formula	symmetry	functional	estimated band gap [eV]
Al4GeSb2Te	I-42m	ML-G0W0 with spin-orbit coupling	1.63